{"formula": "Sc3Ir4Ga", "sg": "No. 123", "xc": "ML-DFT-r2SCAN", "shear modulus [GPa]": 89}